Surrogate-model predictions

zinc-blende Si0.5Ge0.5, complex of a vacant Si site and an interstitial Be atom, chemically ordered alloy; ML-estimated HSE06 (remark: shallow levels aren't counted); (-1/0) level's depth below the conduction band minimum: 0.68 eV
monoclinic zirconium(IV) oxide, complex of Nb substituting for Zr and Ti substituting for Zr; ML-estimated HSE06 (remark: shallow levels aren't counted); (-1/0) level's depth below the conduction band minimum: 1.21 eV
monoclinic gallium sesquioxide, complex of Zn substituting for Ga and an interstitial Cr atom; ML-HSE06 (remark: shallow levels aren't counted); (+2/+3) level's depth below the conduction band minimum: 3.89 eV
indium monophosphide, complex of Ge substituting for In and an interstitial H atom; estimated HSE06 (remark: shallow levels aren't counted); (0/+2) level's depth below the conduction band minimum: 0.6 eV
2H-moly disulfide (#194), complex of Hf substituting for Mo and Mg substituting for Mo; ML-estimated HSE06 (remark: shallow levels aren't counted); (-1/0) level's depth below the conduction band minimum: 1.4 eV
HfZrO4 (Pc), Sr on Hf's site next to Ti on Hf's site, an ordered alloy; ML-predicted HSE06 (remark: shallow levels aren't counted); (-4/-3) level's depth below the conduction band minimum: 0.13 eV
aluminium nitride, complex of Nb substituting for Al and an interstitial Be atom; surrogate HSE06 (remark: shallow levels aren't counted); (-1/0) level's depth below the conduction band minimum: 0.42 eV
zinc monoselenide, complex of Sn substituting for Zn and Zr substituting for Zn; ML-HSE06 (remark: shallow levels aren't counted); (0/+1) level's depth below the conduction band minimum: 0.5 eV
gallium monoarsenide, complex of Be substituting for Ga and Ca substituting for Ga; ML-HSE06 (remark: shallow levels aren't counted); (-2/-1) level's depth below the conduction band minimum: 1.08 eV
4H-carborundum, complex of B substituting for Si and an interstitial F atom; ML-estimated HSE06 (remark: shallow levels aren't counted); (-2/0) level's depth below the conduction band minimum: 0.98 eV
CuAu-type In0.5Ga0.5As, complex of Ge substituting for In and an interstitial H atom, chemically ordered alloy; estimated HSE06 (remark: shallow levels aren't counted); (0/+2) level's depth below the conduction band minimum: 0.2 eV
elemental silicon, complex of an interstitial Co atom and an interstitial Ni atom; estimated HSE06 (remark: shallow levels aren't counted); (0/+1) level's depth below the conduction band minimum: 0.12 eV
cassiterite (tin(IV) oxide), complex of Ga substituting for Sn and P substituting for Sn; ML-estimated HSE06 (remark: shallow levels aren't counted); (+1/+2) level's depth below the conduction band minimum: 2.75 eV
gallium monophosphide, complex of N substituting for P and an interstitial Ni atom; ML-estimated HSE06 (remark: shallow levels aren't counted); (0/+1) level's depth below the conduction band minimum: 1.81 eV
hexagonal boron nitride, complex of an interstitial H atom and an interstitial vanadium atom; ML-HSE06 (remark: shallow levels aren't counted); (0/+1) level's depth below the conduction band minimum: 1.95 eV
rutile GeO2 (P42/mnm), C on Ge's site next to Ta on Ge's site; ML-estimated HSE06 (remark: shallow levels aren't counted); (-1/0) level's depth below the conduction band minimum: 0.06 eV
cuprite (red copper oxide), complex of an interstitial F atom and an interstitial Ni atom; ML-HSE06 (remark: shallow levels aren't counted); (-1/0) level's depth below the conduction band minimum: 0.64 eV
cubic yttrium sesquioxide, complex of C substituting for O and Ca substituting for Y; ML-estimated HSE06 (remark: shallow levels aren't counted); (-1/0) level's depth below the conduction band minimum: 2.05 eV
sinoite (disilicon dinitride oxide), complex of B substituting for Si and an interstitial Cu atom; estimated HSE06 (remark: shallow levels aren't counted); (-2/0) level's depth below the conduction band minimum: 1.07 eV
wurtzite BeO (P63mc), Ag on Be's site next to a vacancy of Be; ML-estimated HSE06 (remark: shallow levels aren't counted); (-3/-2) level's depth below the conduction band minimum: 5.09 eV
θ-Al2O3 (C2/m), Zn on Al's site next to interstitial Be; ML-predicted HSE06 (remark: shallow levels aren't counted); (-1/+1) level's depth below the conduction band minimum: 1.04 eV
diamond (carbon), complex of a substitutional S atom and an interstitial vanadium atom; ML-predicted HSE06 (remark: shallow levels aren't counted); (-1/0) level's depth below the conduction band minimum: 0.81 eV
rutile (titanium(IV) oxide), complex of Si substituting for Ti and an interstitial Ni atom; ML-HSE06 (remark: shallow levels aren't counted); (0/+1) level's depth below the conduction band minimum: 0.61 eV
α-quartz silicon(IV) oxide (#154), complex of Cd substituting for Si and an interstitial H atom; ML-HSE06 (remark: shallow levels aren't counted); (-3/-1) level's depth below the conduction band minimum: 0.36 eV